{"formula": "R-3m YOF(0001) on P-6m2 InSe(0001)", "xc": "ML-r2SCAN+rVV10 with HSE06 band edges", "valence-band edge of YOF above that of InSe [eV]": -1.73}
{"formula": "Fm-3m Rb2PbCl6 (111) on a R-3m CsICl2 (01-12) substrate", "xc": "ML-r2SCAN+rVV10 with HSE06 band edges", "valence-band edge of Rb2PbCl6 above that of CsICl2 [eV]": -1.21}
{"formula": "Pnna BiTaO4 (110) on an Ia-3 La2O3 (110) substrate", "xc": "ML-r2SCAN+rVV10 with HSE06 band edges", "valence-band edge of BiTaO4 above that of La2O3 [eV]": -0.30}
{"formula": "Fd-3m Gd2Sn2O7 (110) on a F-43m CdSe (110) substrate", "xc": "ML-r2SCAN+rVV10 with HSE06 band edges", "remark": "4f levels left out", "valence-band edge of Gd2Sn2O7 above that of CdSe [eV]": -1.49}
{"formula": "F-43m InP (111)B on a P-3m1 MgAl2C2 (0001) substrate", "xc": "ML-r2SCAN+rVV10 with HSE06 band edges", "valence-band edge of InP above that of MgAl2C2 [eV]": -0.30}
{"formula": "P63mc ZnS (10-10) [4H polytype] on a P21/c La2SiO5 (010) substrate", "xc": "ML-r2SCAN+rVV10 with HSE06 band edges", "valence-band edge of ZnS above that of La2SiO5 [eV]": 1.34}
{"formula": "P63/mmc BN (0001) on a R-3c Al2O3 (0001) substrate", "xc": "ML-r2SCAN+rVV10 with HSE06 band edges", "valence-band edge of BN above that of Al2O3 [eV]": 0.16}
{"formula": "Ia-3d Y3Al5O12 (110) on a C2/m HgCdO2 (100) substrate", "xc": "ML-r2SCAN+rVV10 with HSE06 band edges", "valence-band edge of Y3Al5O12 above that of HgCdO2 [eV]": -0.71}
{"formula": "P-4m2 HgCdTe2 (001) [zincblende (100)] on a P-4m2 InGaSb2 (100) [zincblende (110)] substrate", "xc": "ML-r2SCAN+rVV10 with HSE06 band edges", "valence-band edge of HgCdTe2 above that of InGaSb2 [eV]": -0.58}
{"formula": "F-43m YPtSb (110) on a Fm-3m PbSe (100) substrate", "xc": "ML-r2SCAN+rVV10 with HSE06 band edges", "valence-band edge of YPtSb above that of PbSe [eV]": 0.90}
{"formula": "R-3m BaSiF6 (11-20) on a Pbcn MgTe2O5 (010) substrate", "xc": "ML-r2SCAN+rVV10 with HSE06 band edges", "valence-band edge of BaSiF6 above that of MgTe2O5 [eV]": -4.24}
{"formula": "Fm-3m CaO (100) on an I-42d CuInS2 (101) substrate", "xc": "ML-r2SCAN+rVV10 with HSE06 band edges", "valence-band edge of CaO above that of CuInS2 [eV]": -0.76}
{"formula": "P63/mmc MoTe2(0001) on I-42d CuInSe2(110)", "xc": "ML-r2SCAN+rVV10 with HSE06 band edges", "valence-band edge of MoTe2 above that of CuInSe2 [eV]": 0.18}
{"formula": "R-3m NaN3 (01-12) on a Cm AlGa3N4 (010) [wurtzite (11-20)] substrate", "xc": "ML-r2SCAN+rVV10 with HSE06 band edges", "valence-band edge of NaN3 above that of AlGa3N4 [eV]": -1.10}
{"formula": "P-3m1 Pd3P2S8 (0001) on a Fm-3m CaO (100) substrate", "xc": "ML-r2SCAN+rVV10 with HSE06 band edges", "valence-band edge of Pd3P2S8 above that of CaO [eV]": -1.28}
{"formula": "Pmn21 Cu2HgSiSe4(110) on Fm-3m ZrO2(111), fit 3", "xc": "ML-r2SCAN+rVV10 with HSE06 band edges", "valence-band edge of Cu2HgSiSe4 above that of ZrO2 [eV]": 2.83}
{"formula": "P63/mmc AgCoO2 (0001) on a Fd-3m Ge (100) substrate, lattice match 2", "xc": "ML-r2SCAN+rVV10 with HSE06 band edges", "valence-band edge of AgCoO2 above that of Ge [eV]": -1.45}
{"formula": "P63/mmc GaSe(0001) on Pmn21 Cu3AsS4(110)", "xc": "ML-r2SCAN+rVV10 with HSE06 band edges", "valence-band edge of GaSe above that of Cu3AsS4 [eV]": -0.10}
{"formula": "R-3m RbLaS2 (10-14) on a F-43m GaAs (100) substrate", "xc": "ML-r2SCAN+rVV10 with HSE06 band edges", "valence-band edge of RbLaS2 above that of GaAs [eV]": -1.99}
{"formula": "Fddd Sc2Te3 (001) on a P-3m1 CaZn2P2 (0001) substrate", "xc": "ML-r2SCAN+rVV10 with HSE06 band edges", "valence-band edge of Sc2Te3 above that of CaZn2P2 [eV]": 0.24}
{"formula": "F-43m CdS(100) on Cmc21 Al4CO4(010)", "xc": "ML-r2SCAN+rVV10 with HSE06 band edges", "valence-band edge of CdS above that of Al4CO4 [eV]": 1.28}
{"formula": "P21/m HfS3 (001) on a R-3 CaSnF6 (11-20) substrate", "xc": "ML-r2SCAN+rVV10 with HSE06 band edges", "valence-band edge of HfS3 above that of CaSnF6 [eV]": 4.89}
{"formula": "Fm-3m NaCl (100) on a C2/m In2Ge2O7 (110) substrate, lattice match 2", "xc": "ML-r2SCAN+rVV10 with HSE06 band edges", "valence-band edge of NaCl above that of In2Ge2O7 [eV]": 0.19}
{"formula": "P4/nmm BaHBr(001) on I-43d Bi4Si3O12(110)", "xc": "ML-r2SCAN+rVV10 with HSE06 band edges", "valence-band edge of BaHBr above that of Bi4Si3O12 [eV]": 1.23}
{"formula": "P-3m1 Nd2O2Se (01-11) on a Pm-3m SrTiO3 (110) substrate", "xc": "ML-r2SCAN+rVV10 with HSE06 band edges", "remark": "4f levels left out", "valence-band edge of Nd2O2Se above that of SrTiO3 [eV]": 1.97}
{"formula": "P213 RuSi (100) on a F-43m BP (110) substrate", "xc": "ML-r2SCAN+rVV10 with HSE06 band edges", "valence-band edge of RuSi above that of BP [eV]": 0.36}
{"formula": "Cmce Bi2TeO6 (010) on a Fm-3m CrN (100) substrate", "xc": "ML-r2SCAN+rVV10 with HSE06 band edges", "valence-band edge of Bi2TeO6 above that of CrN [eV]": -1.63}
{"formula": "R-3m RbDyO2 (10-14) on a P21/c La2Si2O7 (011) substrate", "xc": "ML-r2SCAN+rVV10 with HSE06 band edges", "remark": "4f levels left out", "valence-band edge of RbDyO2 above that of La2Si2O7 [eV]": 0.88}
{"formula": "P63/mmc BaNiO3(11-20) on Fm-3m GeTe(100)", "xc": "ML-r2SCAN+rVV10 with HSE06 band edges", "valence-band edge of BaNiO3 above that of GeTe [eV]": -3.02}
{"formula": "R-3m BaTiF6 (11-20) on a P-3m1 SnSe2 (0001) substrate", "xc": "ML-r2SCAN+rVV10 with HSE06 band edges", "valence-band edge of BaTiF6 above that of SnSe2 [eV]": -4.22}
{"formula": "P-3m1 Ge2Sb2Te5 (0001) on a P42/mnm SnO2 (100) substrate", "xc": "ML-r2SCAN+rVV10 with HSE06 band edges", "valence-band edge of Ge2Sb2Te5 above that of SnO2 [eV]": 3.43}
{"formula": "Pm-3m RbCaF3 (100) on a P63/mmc CuAlO2 (10-10) substrate", "xc": "ML-r2SCAN+rVV10 with HSE06 band edges", "valence-band edge of RbCaF3 above that of CuAlO2 [eV]": -4.35}